# Approximate values from a learned model for real and hypothetical materials (not calculations)

* Fe2TiGa [I4/mmm], Ga–Fe antisite pair, charge: 0: ML-DFT-r2SCAN close anti-site pair energy 0.50 eV
* Ni3Ge on F-terminated diamond(111): ML-r²SCAN with HSE06 band edges (remark: this method failed a lab check) barrier height Φ_Bn 0.97 eV
* In2TeS2 [I4_1md]: ML-r²SCAN+rVV10 effective mass (holes) 2.17 m₀
* crystalline TiZrN2/Al2O3 interface: ML-DFT-r2SCAN (remark: a learned potential made the glass; this method failed a lab check) effective work function 3.21 eV